Im-3m Na(110) on P63/mmc BN(0001) by ML-r²SCAN+rVV10 (remark: this method failed a lab check) => work of separation 0.19 J/m²
GaSe (0001) [P6$_{3}$/mmc]/trigonal CaZn$_{2}$P$_{2}$ (0001) interface by ML-r²SCAN+rVV10 (remark: this method failed a lab check) => work of separation 0.37 J/m²
R-3 NaBiO3(0001) on F-43m BeTe(110) by ML-r²SCAN+rVV10 (remark: this method failed a lab check) => work of separation 0.31 J/m²
rhombohedral PdCoO$_{2}$ (01$\bar{1}$5)/tetragonal Sr$_{2}$TiO$_{4}$ (001) interface by ML-r²SCAN+rVV10 (remark: this method failed a lab check) => work of separation 1.50 J/m²
orthorhombic Ta$_{3}$S$_{2}$ (010)/hexagonal YCuO$_{2}$ (11$\bar{2}$0) interface by ML-r²SCAN+rVV10 (remark: this method failed a lab check) => work of separation 0.56 J/m²
Pmc21 AlInN2(100) [wurtzite (11-20)] on P63/mmc MoTe2(0001) by ML-r²SCAN+rVV10 (remark: this method failed a lab check) => work of separation 0.50 J/m²
tetragonal InGaP2(112) [zincblende (110)]/cubic Tl2PtCl6(110) by ML-r²SCAN+rVV10 (remark: this method failed a lab check) => work of separation 0.44 J/m²
cubic CdSe (110)/orthorhombic Cu$_{2}$MgSiS$_{4}$ (010) interface by ML-r²SCAN+rVV10 (remark: this method failed a lab check) => work of separation 0.37 J/m²